Neural-network predictions for real and hypothetical materials:

Compound	Space group	Theory	Average phonon frequency [cm^-1]
B2O3	R-3c	ML-DFT-r2SCAN	720